ML-r2SCANh gives CaS₂ (calcium disulfide) (space group C2/c) an estimated band gap E_g of 2.40 eV.
ML-PBEsol gives a (0001)-oriented surface of Hf₂LiN₃ (space group P3̄m1) a VBM depth below vacuum of 3.41 eV.
ML-r²SCAN predicts that Ga₅KS₈ (space group P1̄) (for T = 300 K) has a k_L (no isotope scattering) of 1.20 W m-1 K-1.
ML-r²SCAN gives In₂LaN₃ (space group P3̄m1) a static k value of 57.6.
ML-r²SCAN predicts that amorphous SiO₂/HfO₂ with a mixed-oxide dipole layer (50% La, 50% Te) (remark: a learned potential made the glass; this method failed a lab check; the HfO2 is largely crystalline) has a shift in threshold voltage of -0.625 V.
ML-r2SCAN+D3 predicts that As₆₁Se₃₃Ge₆ glass (remark: a learned potential made the glass) has an estimated E_g excluding tail states of 1.46 eV.
ML-HSE06 predicts that a (101̄2)-oriented surface of Sc₂Se₅Si (space group P6₃/mmc) (from the bulk band edges) has a VBM depth below vacuum of 6.13 eV.
ML-r²SCAN gives MnRu on amorphous Al2O3 (remark: a learned potential made the glass; this method failed a lab check) an effective workfunction Φ_eff of 4.43 eV.
ML-r2SCAN+U predicts that NiO₄SrY (space group I4mm) has a bulk modulus B_0 of 158 GPa.
ML-HSE06 gives interstitial N in Al7BiS5N14 (space group P-1) (remark: further charges may be stable) a (0/-) thermodynamic transition level above the valence band edge of 1.30 eV.
ML-r²SCAN predicts that GaMg₃₀NiO₇₂V₁₆ (space group P3) has an estimated band gap E_g of 0.58 eV.
ML-r2SCAN+U and HSE06 predicts that Mn2GeO5 (space group C2/c) has a high-frequency dielectric constant ε_∞ of 4.60.
ML-r²SCAN predicts that CCrO₅Rb₅ (space group P6̄c2) has an electron effective mass m* of 1.31 mₑ.
ML-r²SCAN gives Mg₁₀N₄OsP₄Rh (space group P4/m) an E_f of -0.76 eV atom⁻¹.
ML-r²SCAN gives the Nb₃Ir/a-Al₂O₃ interface (remark: a learned potential made the glass) a work of separation W_sep without relaxation of 2.70 J/m2.
ML-r2SCAN, quasi-harmonic to first order gives CeCaZr3N6 (space group P21/m) a mean linear thermal expansion coefficient at 300 K from r2SCAN of 8.8 ppm/K.